Task: estimate the ML-r2SCAN meta-GGA result for Ir5B(021) (P2_1/c).
Answer: electron work function 5.4 eV

Q: What does ML-DFT (PBEsol) give for V3SiIr4(112) (Pmmm)?
A: The electron work function is 4.9 eV.